Predictions of a model fitted to DFT for known or invented materials (not first-principles results)

La7HfTa7MoO32 (P1), (100) surface; ML-r²SCAN; E_surf 1.1 J/m2
Re8B8Ir7Pt (R3), (02-21) face; ML-r²SCAN; E_surf 2.7 J/m2
BiTeO4 (Cc), (33-1) face; ML-r²SCAN; E_surf 0.7 J/m2
Fe3RhSn4 (Pm-3n), (221) surface; ML-r²SCAN; E_surf 0.8 J/m2
ordered Sc2Sn0.25Si1.75O7 (Cm), (010) face; ML-r²SCAN; E_surf 1.5 J/m2
Co2NiPt (Ama2), (110) face; ML-r²SCAN; E_surf 2.1 J/m2
CuZnAlSe3 (Cm), (111) face; ML-r²SCAN; E_surf 0.5 J/m2
La2Sc2MnFe3O14 (P-1), (100) surface; ML-r²SCAN; E_surf 1.0 J/m2
TcK26P26Se (F-43m), (311) face; ML-r²SCAN+rVV10; E_surf 0.4 J/m2
Na3La8CuNb4O24 (P-1), (111) face; ML-r²SCAN; E_surf 0.9 J/m2
SrTa4O6 (P4/mmm), (110) face; ML-r²SCAN; E_surf 1.5 J/m2
BeB2S4 (Pc), (010) face; ML-r²SCAN+rVV10; E_surf 0.6 J/m2